Mg4As6N12S [I-43m], interstitial H, in the growth that favours it most; ML-r2SCAN with HSE06 band edges (remark: further charges may be stable); formation energy at the VBM for charge state -1 5.38 eV
Tl4SrSe3 [I4/mcm]; ML-DFT (r2SCAN); r2SCAN gap without SOC 0.59 eV
KCaBiBr6 [#149]; ML-r2SCAN shifted to the HSE06 gap with spin–orbit coupling; 589 nm refractive index 2.09
Y2GaCrSe6 [P21/c]; ML-DFT (r2SCAN); 13 component of the elastic stiffness tensor in Voigt notation 49 GPa